Formula; Functional; Remark; ΔE_form [eV per atom]
a-As32Al8Te53Ge7; ML-r2SCAN+D3; a learned potential made the glass; 0.01
a-As29Si23S9Se25Te14; ML-r2SCAN+D3; a learned potential made the glass; -0.14
amorphous Sr42Y29Si20Mg9 oxide; ML-DFT (r2SCAN); a learned potential made the glass; -3.29
a-Sb21Ge4S75; ML-r2SCAN+D3; a learned potential made the glass; -0.08
a-Ga11Si5Te63S21; ML-r2SCAN+D3; a learned potential made the glass; -0.15
amorphous 69.6SrO–21.7SiO2–8.7Al2O3 (mol%); ML-DFT (r2SCAN); a learned potential made the glass; -3.16
amorphous As26Te20Se54; ML-r2SCAN+D3; a learned potential made the glass; 0.02
amorphous Ge14Si6Te80; ML-r2SCAN+D3; a learned potential made the glass; 0.08